Predictions of a model fitted to DFT for real and hypothetical materials (not simulated directly):

## amorphous ZnO/GaAs insulator-semiconductor interface
ML-r2SCAN with hybrid band edges results
remark: a learned potential made the glass; this method failed a lab check
electron barrier height: -0.55 eV

## IrCr₃Cd₂S₈ (P4₃32, #212)
ML-DFT-r2SCAN results
E_f: -0.89 eV atom⁻¹

## PbPdSr (P6̄2m, #189)
ML-DFT-r2SCAN results
predicted E_gap: 0.00 eV

## CuAuS (P21/m)
ML-r2SCAN+rVV10 results
E_f: -0.09 eV atom⁻¹

## rhombohedral La₄Ti₃O₁₂(0001)/tetragonal MgTa₂O₆(101) stack
ML-r2SCAN+rVV10 results
remark: this method failed a lab check
work of interfacial separation: 1.36 J/m²

## CdSrS₂ (P4̄m2, #115), Li_Sr
ML-r2SCAN with HSE06 band edges results
remark: further charges may be stable
acceptor level (0/-1) above Ev: 0.68 eV

## AlCu₄Sc (F4̄3m, #216)
ML-DFT-r2SCAN results
bulk modulus B0: 135 GPa

## amorphous Ga₇Ge₁₅Te₇₈ (at.%)
ML-DFT-HSE06 results
remark: a learned potential made the glass
predicted energy gap excluding band tails: 1.24 eV